Estimates from a network trained on simulations for materials that may not exist (not calculations):

Ta0.63Cu0.2Au0.17 metallic glass was studied in ML-r²SCAN (remark: a learned potential made the glass), where its formation energy E_f equals 0.1 eV atom⁻¹. Substitutional Gd on the Li site in LiTlZnTe2 (No. 12) (Δμ at the growth limit of lowest defect ΔHf) was studied in ML-r2SCAN with HSE06 band edges (remark: further charges may be stable), where its defect formation enthalpy with the Fermi energy at midgap equals 1.4 eV. The (110) surface of CeSm4HfO10 (Ccc2) was studied in ML-r²SCAN (remark: 4f levels left out), where its ionisation energy equals 5.4 eV. Within ML-HSE06, the (010) surface of PbSn9O20 (Cmmm) (from the bulk band edges) is found to have an ionisation energy of 8.9 eV. Within ML-r²SCAN, a dilute Sn solute in Al (Im-3m) is found to have an E_sol relative to the pure solute element of 1.1 eV. amorphous Fe77Al9Co7Ni7 was studied in ML-r²SCAN (remark: a learned potential made the glass), where its formation energy E_f equals 0.0 eV atom⁻¹. Within ML-r2SCAN+rVV10 with HSE06 band edges, the Sb(0001) [R-3m]/InSe(0001) [R3m] contact (remark: this method failed a lab check) is found to have an n-SBH of -0.2 eV. Substitutional Li on the Zn site in AgZnInTe3 (No. 8) (Δμ at the growth limit of lowest defect ΔHf) was studied in ML-r2SCAN+rVV10 with HSE06 band edges (remark: further charges may be stable), where its defect formation enthalpy with the Fermi energy at midgap equals 0.0 eV.